Estimates from a network trained on simulations

[ML-r2SCAN+rVV10 with HSE06 band edges] LaOCl(001) (matlockite structure) with a Cr(110) overlayer: electron barrier = 1.4 eV
[ML-r2SCAN] Ca2In on 3C-SiC(001): interface energy = 1.5 J/m²
[ML-r2SCAN] BaB4O7 (Pmn21): static dielectric constant = 9
[ML-HSE06+D3] SnGa6Hg5Se9S6 (P31m, no. 157): estimated band gap = 0.7 eV
[ML-r2SCAN] RhAl6Nb4Ti10Ta8Sr (P31m, no. 157): plasma frequency = 2.2 eV
[an ML model of a dielectric-dependent hybrid+SOC] junction between β-In0.25Ga1.75O3 and β-Al1.5In0.5O3 on a (001) β-Ga2O3 substrate (remark: this method failed a lab check): hole barrier from the first layer into the second = 0.3 eV
[ML-r2SCAN+rVV10 with HSE06 band edges] Ba3SiO5(112)/LiTa3O8(110): valence offset (film less substrate) = 3.0 eV
[ML-HSE06+SOC] junction between In0.4375Ga0.5625As and AlAs0.25Sb0.75 on a (001) InP substrate (remark: this method failed a lab check): electron barrier from the first layer into the second = 0.9 eV
[an ML model of the study of a defect (r2SCAN, against HSE06's band edges)] TiSc2O5 (Cmc2_1, no. 36), interstitial F (remark: further charges may be stable): defect's formation energy in mid-gap, under the growth that favours it = 1.0 eV
[ML-r2SCAN+U] Cr2Mg4K5O12 (Cmcm, no. 63): bulk modulus = 54 GPa
[ML-r2SCAN] ScGa2Al3 (P4/mmm): bulk modulus = 86 GPa
[ML-r2SCAN] non-crystalline silicon lanthanum oxide (La/(Si+La) = 0.28) (remark: a learned potential made the glass): formation energy = -3.1 eV/atom
[ML-r2SCAN] ScK2RbN2 (I4/mmm, no. 139): mean electron effective mass = 0.4 electron masses
[ML-r2SCAN] Hf3Cu2Zn3 (P-62m), (0001) surface: surface energy = 1.8 J/m²
[ML-r2SCAN+rVV10 with HSE06 band edges] Nb5Si3(110)/CdGeAs2(110) stack (remark: this method failed a lab check): electron barrier = 0.1 eV
[ML-r2SCAN+rVV10 with HSE06 band edges] InGaAsP (I-42d), Mg on Ga's site (remark: further charges may be stable): transition level above valence band (0/-1) = 0.0 eV
[ML-r2SCAN] KSmP2S6 (P21): static dielectric constant = 8
[ML-r2SCAN] (311)-oriented Lu7W surface (Fm-3m, no. 225): surface energy = 1.2 J/m²
[ML-r2SCAN] AlGaSb2(110) covered by Sc: interface energy = -1.6 J/m²
[ML-r2SCAN] non-crystalline As-Sb-Te-Se (30 at.% Sb, 15 at.% Te and 14 at.% Se, balance As) (remark: a learned potential made the glass): static dielectric constant = 31
[ML-r2SCAN] Ge2Te (Pmmn), neutral Te vacancy, Te-rich: formation energy = 1.5 eV
[ML-r2SCAN] (011)-oriented Au10Sn3Ag18Ga7 surface (C2/m, no. 12): work function = 4.4 eV
[ML-r2SCAN and HSE06] CuCaBaO3 (C2/m, no. 12): static dielectric constant = 14
[ML-HSE06] NbSi31 (Cm, no. 8), Ga on the Nb site (remark: further charges may be stable): transition level above valence band (0/-1) = 0.5 eV
[ML-r2SCAN+U+rVV10] ScO(SiO3)·H2O (P-1, no. 2): estimated band gap = 4.9 eV
[ML-r2SCAN] amorphous Sb15Ge20S65 (remark: a learned potential made the glass): static dielectric constant = 9
[ML-r2SCAN+rVV10 with HSE06 band edges] Sn2S3(001)/Bi2S3(100): valence offset (film less substrate) = 0.7 eV
[ML-HSE06] PtCu2Dy2Ba3O10 (C2/m, no. 12): electronic permittivity = 4.3
[ML-HSE06] RuAlZnO6 (P-31c, no. 163): estimated band gap = 0.5 eV
[ML-r2SCAN+U] strontium manganite (SrMnO3) (R-3m, no. 166), (20-25) face: surface energy = 1.3 J/m²
[ML-r2SCAN+rVV10] non-crystalline Ge-Se-Sb (42 at.% Se and 11 at.% Sb, balance Ge) (remark: a learned potential made the glass): formation energy = -0.1 eV/atom
[ML-HSE06+SOC] junction between Si0.8125Ge0.1875 and Si0.03125Ge0.96875 on a (001) InP substrate (remark: this method failed a lab check): electron barrier from the first layer into the second = 0.4 eV